Fd-3m Si(110) on Pnma K2SO4(010) was studied in ML-r²SCAN+rVV10 with HSE06 band edges, where its valence-band edge of the film above that of the substrate equals 4.45 eV.